Estimated by a model fitted to DFT

Calculations on F-43m aluminum arsenide (110) grown on Pa-3 platinum diphosphide (100) with surrogate r2SCAN+rVV10 yield a work of separation of 1.7 J m-2.
Calculations on Pm-3m MgPd(111) grown on Cmc2<sub>1</sub> Ca<sub>3</sub>Ti<sub>2</sub>O<sub>7</sub>(100) with surrogate r2SCAN+rVV10 (remark: this method failed a lab check: work of separation) yield a work of separation of 1.4 J m-2.
Calculations on I4<sub>1</sub>md niobium arsenide (101) grown on P-6m2 tantalum nitride (10-10) with surrogate r2SCAN+rVV10 yield a work of separation of 1.8 J m-2.
With surrogate r2SCAN+rVV10, we obtain for P-6m2 zirconium monotelluride (10-10) grown on Fm-3m diiridium phosphide (110) a work of separation of 1.4 J m-2.
With surrogate r2SCAN+rVV10, we obtain for P6<sub>3</sub>/m Nb<sub>3</sub>Se<sub>4</sub>(10-10) grown on Fm-3m sodium chloride (110) (remark: this method failed a lab check: work of separation) a work of separation of 0.6 J m-2.
With surrogate r2SCAN+rVV10, we obtain for P2<sub>1</sub>3 cobalt monosilicide (110) grown on F-43m ScPdSb(110) (remark: this method failed a lab check: work of separation) a work of separation of 2.8 J m-2.
Calculations on I4/mmm NbGa<sub>3</sub>(001) grown on Pn-3m silver oxide (100) with surrogate r2SCAN+rVV10 (remark: this method failed a lab check: work of separation) yield a work of separation of 3 J m-2.
Calculations on Fm-3m copper(100) grown on C2/m tantalum diantimonide (001) with surrogate r2SCAN+rVV10 yield a work of separation of 3.2 J m-2.
With surrogate r2SCAN+rVV10, we obtain for Fe(110) on Al-ended Ta2AlC(0001) (211 MAX structure) (remark: this method has passed no lab check, and failed one on pairs that react) a work of separation of 3.7 J m-2.
Calculations on P4/mmm TiAlN<sub>2</sub>(001) [rock salt (100)] grown on Pnnm ruthenium diantimonide (101) with surrogate r2SCAN+rVV10 (remark: this method failed a lab check: work of separation) yield a work of separation of 1.8 J m-2.
Calculations on P4/mmm iron platinum (001) grown on Fm-3m palladium(110) with surrogate r2SCAN+rVV10 yield a work of separation of 4.8 J m-2.
With surrogate r2SCAN+rVV10, we obtain for P6<sub>3</sub>/mmc Ta<sub>3</sub>AlC<sub>2</sub>(0001) grown on P-31c Ti<sub>3</sub>O(0001) a work of separation of 5.6 J m-2.
Calculations on P4/nmm strontium hydride chloride (001) grown on Pnnm iron diarsenide (101) with surrogate r2SCAN+rVV10 yield a work of separation of 0.5 J m-2.
Calculations on Cmcm V2B3(111) on Cmcm ScSi(001) with surrogate r2SCAN+rVV10 yield a work of separation of 2.6 J m-2.
With surrogate r2SCAN+rVV10, we obtain for P6<sub>3</sub>/mmc Ti<sub>2</sub>GaN(10-11) grown on P4/nmm bismuth oxychloride (001) (remark: this method failed a lab check: work of separation) a work of separation of 0.8 J m-2.
Calculations on Im-3m tungsten(110) grown on Cmcm CsCuO(100) with surrogate r2SCAN+rVV10 (remark: this method failed a lab check: work of separation) yield a work of separation of 1.3 J m-2.